Estimates for ideal, clean interfaces

TaN(100) [Fm-3m]/YH2(110) [Fm-3m] stack | ML-estimated r2SCAN+rVV10 | work of separation per unit area: 1.81 J m-2
ScTaO4(010) [P2/c]/Ba2ZnSb2(010) [Ibam] stack | ML-estimated r2SCAN+rVV10 | work of separation per unit area: 1.03 J m-2
Na2S5(110) [Pnma]/CaZrO3(010) [Pnma] stack | ML-estimated r2SCAN+rVV10 | work of separation per unit area: 0.66 J m-2
Ni3C(11-23) [R-3c]/SiO2(110) [I-42d] stack | ML-estimated r2SCAN+rVV10 (remark: this method failed a lab check: work of separation) | work of separation per unit area: 1.69 J m-2